# Predictions of a model fitted to DFT (not calculations)

| Crystal | Symmetry | System | Functional | Result |
|---|---|---|---|---|
| RbC6OF5 | P-1, #2 | - | ML-r2SCAN+rVV10 shifted to the HSE06 gap | optical absorption coefficient for vertical transitions at a wavelength of 589 nm 0.0 per μm |
| ZnP2O6 | Pbcn | neutral P vacancy, P-rich | ML-DFT-r2SCAN | defect formation energy (no ionic relaxation) 16.2 eV |